Estimated by a model fitted to DFT

Crystal, Symmetry, System, Method, Remark, Result
alpha-quartz SiO2, P3221, F at an O site paired with a Na_Si substitution, estimated HSE06, shallow levels aren't counted, 0/-1 ionization level above the VBM 2.33 eV
BN, F-43m, S-on-N substitution and substitutional Zn on the B site side by side, surrogate HSE06, -, binding energy (positive if they attract) (S_N(+1) + Zn_B(-1) → S_N–Zn_B(0)) 0.71 eV
monoclinic ZrO2, -, I in place of one O atom paired with a vacant Zr site, ML-HSE06, shallow levels aren't counted, position of the +1/-1 level above the VBM 1.77 eV
2H-MoS2, P63/mmc, nearest-neighbour configuration of substitutional Al on the Mo site and Be at a site normally held by Mo, ML-estimated HSE06, -, binding energy of the complex formed via Al_Mo(-1) + Be_Mo(-2) → Al_Mo–Be_Mo(-3) -0.04 eV
SiC, -, "Au_C-V_C pair in the -1 charge state, 3C", ML-HSE06, -, kinetic barrier to long-range diffusion 5.55 eV
ferroelectric orthorhombic HfO2, -, single Y atom replacing Hf and one Ca atom in place of a host Hf atom on neighbouring sites, surrogate HSE06, -, "complex binding energy, Ca_Hf(0) + Y_Hf(0) → Ca_Hf–Y_Hf(0) 0.61 eV"
w-AlN, -, Zr_Al-K_i pair, ML-estimated HSE06, -, "energy lowering upon pairing, Zr_Al(-1) + K_i(+1) → Zr_Al–K_i(0) 1.17 eV"
wurtzite GaN, -, Ca on Ga's site next to interstitial Co, estimated HSE06, shallow levels aren't counted, +1/0 level relative to the VBM 1.95 eV
tetragonal SrTiO3, I4/mcm, complex of Re in place of one Sr atom and Si substituting for Sr, ML-predicted HSE06, shallow levels aren't counted, ε(+3/+1) referenced to the valence band edge 2.93 eV
bixbyite In2O3, Ia-3, first-neighbour pair formed by the In_i defect and K occupying one In site, ML-HSE06, -, binding energy of the complex formed via K_In(-1) + In_i(+3) → K_In–In_i(+2) 2.39 eV
beta-Ga2O3, C2/m, In on Ga's site next to P on O's site, surrogate HSE06, shallow levels aren't counted, +3/+1 thermodynamic level (from VBM) 1.79 eV
diamond cubic silicon, -, complex of the vanadium interstitial and substitutional titanium, ML-estimated HSE06, -, "E_bind (Ti_Si^{×} + vanadium_i^{×} -> (Ti_Si-vanadium_i)^{×}, positive means attraction) 0.44 eV"
wurtzite ZnO, -, nitrogen at an oxygen site beside molybdenum at a zinc site, ML-predicted HSE06, -, equilibrium binding energy at the valence band's top -0.68 eV
diamond, -, complex of an empty C lattice site and an interstitial Li atom at nearest-neighbour separation, ML-HSE06, -, binding energy for E_F pinned at mid-gap 4.86 eV
rutile (TiO2), -, substitutional gallium on the titanium sublattice paired with tantalum substituting for titanium, ML-estimated HSE06, -, binding energy of the 0 complex 0.07 eV
hexagonal GeO2, -, Y_Ge substitution beside substitutional sodium on the germanium sublattice, surrogate HSE06, -, pair binding energy (Na_Ge(-1) + Y_Ge(-1) → Na_Ge–Y_Ge(-2)) 0.87 eV